Throughout this document, values are a machine-learned model's estimates of what the named functional would produce, not calculations or measurements. Some random noise has been added.

With exchange and correlation described by surrogate HSE06, the interstitial trapping energy for the defect in diamond-cubic germanium made by adding palladium at an interstitial site to a vacant site bordered by four In in substitutional positions (remark: all defects neutral) is about 1.7 eV.
For diamond-cubic Ge (Fd-3m) containing an extra iron atom between lattice sites attached to a dopant-vacancy complex of composition S4V, we find the surrogate HSE06 attachment energy (one extra neutral interstitial joining a neutral cluster, positive if bound) to be about 1.5 eV.
Within surrogate HSE06, the binding energy (neutral pair from neutral constituents, positive means attraction) for C on Ge's site next to interstitial N in zinc-blende SiGe (F-43m, an ordered alloy) comes to 1.43 eV.
In the surrogate HSE06 description of the Cl_i defect trapped by the C2V cluster in diamond cubic Si (Fd-3m), the interstitial trapping energy (energy before capture minus energy after, neutral charge states throughout) is about 4.7 eV.
The predicted binding energy for neutral defects (positive = bound) for a complex of the Hf interstitial and substitutional Re in diamond-cubic Ge (Fd-3m), using surrogate HSE06, is 2.2 eV.
In the case of a monovacancy with two Sn substituted in its first shell in diamond-cubic Ge (Fd-3m) after capturing an extra gold atom between lattice sites, the capture energy (drop in energy on adding one neutral interstitial to the neutral cluster) from surrogate HSE06 is 3.85 eV.
In the surrogate HSE06 description of a complex of one vacancy and one Zn and one Sn on adjoining lattice sites in elemental silicon, the total binding energy (energy released on assembling the neutral cluster from isolated neutral defects) is 3.2 eV.
Applied to a substitutional Ge impurity paired with a Zr interstitial (Ge$_{Si}$–Zr$_{i}$) in diamond cubic Si (Fd-3m), surrogate HSE06 gives the pairing energy (neutral pair from neutral constituents, energy released on pairing) as about 0.3 eV.
